# Learned estimates of DFT results for real and hypothetical materials (not first-principles results)

Crystal	Space group	Case	Functional	Remark	Result
CoFeS4	P2_1/c	(100) surface	ML-r²SCAN+D4	-	work function Φ 4.9 eV
MgCoIn2	Imm2	(110) surface	ML-RPBE	-	RPBE adsorption energy of OH -0.8 eV
β-In0.25Al0.75GaO3/β-Ga1.25Al0.75O3 heterostructure, (001) orientation, at the in-plane lattice constant of β-Ga2O3	-	-	an ML model of a dielectric-dependent hybrid with spin–orbit coupling	this method failed a lab check	band offset VBM(first layer) − VBM(second layer) 0.0 eV
amorphous Hf0.59Ba0.41O0.845N0.496	-	-	ML-r²SCAN+rVV10	a learned potential made the glass	formation energy -2.7 eV/atom
TlTeI3	P1	-	ML-DFT-r2SCAN	-	modulus of rigidity (G) 3.6 GPa
Y2(Ba2O4)(SeO3)2·4H2O	P-1	-	ML-r²SCAN+rVV10	-	modulus of rigidity (G) 22 GPa
amorphous Si96N4 oxide	-	-	ML-DFT-r2SCAN	a learned potential made the glass	static relative permittivity ε_r 3.9
Pd2Zn5B4	Pbam	-	ML-DFT-PBEsol	-	ρ(300 K) 24 μΩ cm
Cs3Dy3InSb4P7	P-3, No. 147	Dy and In on each other's sites, charge: 0	ML-r²SCAN+rVV10	-	ΔE for site exchange of a nearby atom pair 0.8 eV
KYMgTe3	Cmcm	(010) surface, from the bulk band edges	ML-r²SCAN+rVV10	-	IP 3.7 eV
La2MnIrO6	I4/m	-	ML-r²SCAN+U	-	modulus of rigidity (G) 52 GPa
amorphous (SiO2)0.611(P2O5)0.215(B2O3)0.174	-	-	ML-r²SCAN+rVV10	a learned potential made the glass	formation energy -2.6 eV/atom